ML-r2SCAN+rVV10 predicts that bilayer AlTe (remark: this method failed a lab check) has a work of separation of 0.21 J m⁻². ML-r²SCAN gives the (110) surface of Al17Ga12 in I-43m a surface energy σ of 0.7 J m⁻². ML-r2SCAN+rVV10 with HSE06 band edges gives monolayer HfSe2 on ZrSiS (remark: this method failed a lab check) a Schottky barrier to the conduction band of 0.3 eV. ML-r2SCAN+rVV10 gives the Pb (100)/monolayer GaTe contact a rigid work of separation of 0.3 J m⁻². ML-r2SCAN+rVV10 predicts that fcc Pt (100) grown on tetragonal TiH2 (101) (remark: this method failed a lab check) has a work of separation of 4.1 J m⁻². ML-r²SCAN gives the (-111) face of MgZn5O6 in P-1 an E_vac − E_VBM of 5.7 eV. ML-r2SCAN with HSE06 band edges predicts that the interface between Nb3Os and AlN (10-10) (remark: this method failed a lab check) has a Schottky barrier to the conduction band of 2.6 eV. ML-r2SCAN+rVV10 predicts that Ni (111) on Mo-terminated tungsten carbide-type MoC (0001) (remark: this method failed a lab check) has a work of separation of 5.0 J m⁻². ML-HSE06+SOC gives the junction between GaAs0.875P0.125 and GaAs0.625P0.375, strained to ZnSe (110) (remark: this method failed a lab check) a VBM of the first layer relative to the second layer of 0.1 eV. an ML model of a learned potential predicts that amorphous indium-arsenic-sulfur (6 at.% In, 34 at.% As and 60 at.% S) has a volumetric mass density of 3.2 g cm⁻³. ML-r2SCAN+rVV10 predicts that Rb3TaPo2TeS in P2 has a formation energy of -1.0 eV/atom. ML-r2SCAN+rVV10 with HSE06 band edges gives Fm-3m Al(100) on Pm-3m KMnF3(100) (remark: this method failed a lab check) a Schottky barrier to the conduction band of 2.7 eV. ML-r2SCAN with HSE06's shift predicts that amorphous germanium-arsenic-tellurium (51 at.% Ge, 28 at.% As and 21 at.% Te) (remark: a learned potential made the glass; this method failed a lab check) has an estimated band gap energy by the Tauc method of 0.4 eV. ML-r²SCAN gives NiTiN2 in P-1 (calculated at 300 K) a monoisotopic lattice thermal conductivity of 10 W/m-K. ML-r2SCAN+rVV10 with HSE06 band edges gives the ZrSiSe/monolayer GaSe contact (remark: this method failed a lab check) a Schottky barrier to the conduction band of 1.6 eV. ML-r²SCAN predicts that FrSH·H2S in Cmc2_1 has a static relative permittivity of 6.3.